Estimated by a model fitted to DFT

With ML-r2SCAN+rVV10, we obtain for CuZn(110) on ZrSi(111) (FeB structure) (remark: this method has passed no lab check, and failed one on pairs that react) a work of separation of 2.7 J/m².
With ML-r2SCAN+rVV10, we obtain for the CuAl(001) [C2/m]/SrHg(100) [Pm-3m] interface a work of separation of 2.2 J/m².
With ML-r2SCAN+rVV10, we obtain for the Ni$_2$B(101) [I4/mcm]/NbP(103) [I4$_1$md] interface a work of separation of 3.3 J/m².
With ML-r2SCAN+rVV10, we obtain for the YGa$_2$(0001) [P6/mmm]/W$_2$B(101) [I4/mcm] interface a work of separation of 3.4 J/m².
Calculations on P42/mnm IrO2(101) on Fm-3m Pt(110) with ML-r2SCAN+rVV10 yield a work of separation of 2.5 J/m².
Calculations on the NbC(100) [Fm-3m]/TiAl(101) [P4/mmm] interface with ML-r2SCAN+rVV10 yield a work of separation of 2.8 J/m².
With ML-r2SCAN+rVV10, we obtain for Na(110)/NaCl(110) (remark: this method failed a lab check: a work of adhesion's change between two substrates) a work of separation of 0.3 J/m².
With ML-r2SCAN+rVV10, we obtain for the Co$_2$MnSi(111) [Fm-3m]/CuInS$_2$(101) [I-42d] interface (remark: this method failed a lab check: work of separation) a work of separation of 2.4 J/m².
With ML-r2SCAN+rVV10, we obtain for Im-3m Fe(100) on P6/mmm CoSn(10-10) a work of separation of 3 J/m².
Calculations on the Nb$_3$Pt(111) [Pm-3n]/MgBr$_2$(0001) [P-3m1] interface with ML-r2SCAN+rVV10 (remark: this method failed a lab check: work of separation) yield a work of separation of 0.5 J/m².
Calculations on Pm-3m VTc(111) on R-3m PtCoO2(0001) with ML-r2SCAN+rVV10 yield a work of separation of 6.4 J/m².
Calculations on R-3m NaRhO2(0001) on Pnma SrCaSn(100) with ML-r2SCAN+rVV10 yield a work of separation of 1.6 J/m².
Calculations on the PdHg(110) [P4/mmm]/Nb$_3$Pt(111) [Pm-3n] interface with ML-r2SCAN+rVV10 yield a work of separation of 3 J/m².
Calculations on P6/mmm YGa2(0001) on C2/m Hf2Te(100) with ML-r2SCAN+rVV10 yield a work of separation of 1.8 J/m².
With ML-r2SCAN+rVV10, we obtain for Fm-3m Au(111) on Pm-3m LaCd(110) a work of separation of 2.8 J/m².
Calculations on the Cs$_2$HgO$_2$(001) [I4/mmm]/BiSe$_2$(10-1) [C2/m] interface with ML-r2SCAN+rVV10 yield a work of separation of 0.5 J/m².
With ML-r2SCAN+rVV10, we obtain for In(101)/MgCO$_3$(10−14) (remark: this method failed a lab check: a work of adhesion's change between two substrates) a work of separation of 0.3 J/m².
Calculations on the TiIr$_3$(100) [Pm-3m]/SrO(100) [Fm-3m] interface with ML-r2SCAN+rVV10 (remark: this method failed a lab check: work of separation) yield a work of separation of 1.1 J/m².
Calculations on P-3m1 HfS2(0001) on P63mc AlN(0001)A with ML-r2SCAN+rVV10 yield a work of separation of 1.2 J/m².
Calculations on Fm-3m CeO2(111) on Fd-3m Si(100) with ML-r2SCAN+rVV10 yield a work of separation of 1.8 J/m².
Calculations on the NbSe$_2$(0001) [P6$_3$/mmc]/SrRuO$_3$(010) [Pnma] interface with ML-r2SCAN+rVV10 yield a work of separation of 1 J/m².
Calculations on P6/mmm HfB2(11-20) on Cmcm TlI(010) with ML-r2SCAN+rVV10 (remark: this method failed a lab check: work of separation) yield a work of separation of 1.1 J/m².
With ML-r2SCAN+rVV10, we obtain for the SrCu$_2$O$_2$(100) [I4$_1$/amd]/ZnSnF$_6$(01-12) [R-3] interface a work of separation of 0.7 J/m².
Calculations on the TmAu(100) [Pm-3m]/KBr(100) [Fm-3m] interface with ML-r2SCAN+rVV10 (remark: this method failed a lab check: work of separation) yield a work of separation of 0.5 J/m².
Calculations on the Ti$_2$N(111) [P4$_2$/mnm]/CoPt(001) [P4/mmm] interface with ML-r2SCAN+rVV10 yield a work of separation of 4.8 J/m².
Calculations on P6/mmm La10Si8O3(10-10) on Fm-3m YB12(111) with ML-r2SCAN+rVV10 yield a work of separation of 3.1 J/m².
Calculations on the MnPd(001) [P4/mmm]/PtTe$_2$(0001) [P-3m1] interface with ML-r2SCAN+rVV10 yield a work of separation of 1.8 J/m².
Calculations on Mg(0001)/CaTiO$_3$(100) with ML-r2SCAN+rVV10 (remark: this method failed a lab check: a work of adhesion's change between two substrates) yield a work of separation of 0.9 J/m².
Calculations on the HoMg(110) [Pm-3m]/PtSi(101) [Pnma] interface with ML-r2SCAN+rVV10 yield a work of separation of 3.4 J/m².
Calculations on the Ti$_3$InN(100) [Pm-3m]/TbZn(110) [Pm-3m] interface with ML-r2SCAN+rVV10 yield a work of separation of 2.8 J/m².
Calculations on the Ti$_2$O(01-11) [P-3m1]/RbNdSe$_2$(10-11) [R-3m] interface with ML-r2SCAN+rVV10 (remark: this method failed a lab check: work of separation) yield a work of separation of 0.9 J/m².
With ML-r2SCAN+rVV10, we obtain for Pbam PbZrO3(001) on P4/nmm AcOCl(001) a work of separation of 0.8 J/m².